Machine-learning estimates for real and hypothetical materials (not calculations)

With ML-r2SCAN+rVV10 with HSE06 band edges, we obtain for a film of Cu<sub>2</sub>O(110) on Ge(100), coincidence cell 2 a valence-band edge of Cu<sub>2</sub>O above that of Ge of -1.12 eV.
Calculations on monolayer WSi2N4 on Sn(101) with ML-r2SCAN+rVV10 with HSE06 band edges (remark: this method failed a lab check) yield a Schottky barrier to the conduction band of 1.09 eV.
With ML-HSE06 hybrid DFT, we obtain for ZnIn<sub>2</sub>S<sub>4</sub> [P2/m] a high-frequency relative permittivity of 5.82.
With ML-HSE06 + SOC, we obtain for the interface of In<sub>0.5</sub>Ga<sub>0.5</sub>As<sub>0.5625</sub>P<sub>0.4375</sub> with In<sub>0.5</sub>Ga<sub>0.5</sub>As on a (110) GaAs substrate (remark: this method failed a lab check) a conduction-band edge of In<sub>0.5</sub>Ga<sub>0.5</sub>As above that of In<sub>0.5</sub>Ga<sub>0.5</sub>As<sub>0.5625</sub>P<sub>0.4375</sub> of -0.21 eV.